# ML estimates for possibly hypothetical materials (not calculations)

Q: What does ML-r2SCAN shifted to the HSE06 gap give for Ce2HTe2F (P-6m2, hexagonal)?
A: The refractive index n in the crystallographic c direction at λ = 589 nm is 2.69.

Task: estimate the ML-r2SCAN+rVV10 shifted to the HSE06 gap result for ordered K0.5Li0.5AgCl2 (I-42m, tetragonal).
Answer: refractive index n in the crystallographic c direction at λ = 589 nm 1.79

Q: What does ML-r2SCAN shifted to the HSE06 gap give for Ra2MnScAsO3 (P4/nmm, tetragonal)?
A: The refractive index n in the crystallographic c direction at λ = 589 nm is 2.64.

Task: estimate the ML-r2SCAN shifted to the HSE06 gap result for K5Ni2IrPdF18 (P-1, triclinic).
Answer: refractive index n in the crystallographic c direction at λ = 589 nm 1.66